Estimates from a network trained on simulations for possibly hypothetical materials.

| compound | space group | functional | interband ε<sub>2</sub> at 0.5 eV |
|---|---|---|---|
| Lu<sub>2</sub>PtRh<sub>4</sub>Ru<sub>6</sub>Y<sub>4</sub> | P4/mmm, No. 123 | ML-DFT-r2SCAN | 87 |
| Cs3CrSe2S2 | Fmm2 | ML-r2SCAN+rVV10 | 1.35 |
| La<sub>2</sub>Mg<sub>3</sub>Pd<sub>4</sub>Rh | P-4m2, No. 115 | ML-DFT-r2SCAN | 76 |
| Co<sub>2</sub>InV | P4/mmm, No. 123 | ML-DFT-r2SCAN | 28.6 |